crystal  symmetry  method  remark  result
PdCo<sub>3</sub>Te<sub>8</sub>(100) surface  C2/m, #12  ML-r²SCAN+rVV10  -  work function 4.99 eV
amorphous silicon boron aluminum oxynitride (B/(Si+B+Al) = 0.36, Al/(Si+B+Al) = 0.07, N/(N+O) = 0.65)  -  ML-r²SCAN+rVV10  a learned potential made the glass  Young's modulus 160 GPa
Pmn2<sub>1</sub> Cu<sub>2</sub>MgSiS<sub>4</sub>(010)/Pmn2<sub>1</sub> Cu<sub>2</sub>ZnSiS<sub>4</sub>(010) heterointerface  -  ML-r²SCAN+rVV10 with HSE06 band edges  -  valence offset (film less substrate) -0.07 eV
Pbcn FeAl<sub>3</sub>Si<sub>2</sub>(001) on top of Cc Cu<sub>2</sub>GeS<sub>3</sub>(010)  -  ML-r²SCAN+rVV10 with HSE06 band edges  this method failed a lab check  electron barrier 0.47 eV